Machine-learning estimates, not calculations

Calculations on O-vacancy-assisted migration of O-site P in monoclinic hafnia (-1 charge state) with estimated hybrid DFT (HSE06) yield a migration barrier of 3.26 eV.
With ML-estimated hybrid DFT (HSE06), we obtain for Se diffusing interstitially in zinc blende gallium(III) phosphide (neutral) a migration barrier of 1.12 eV.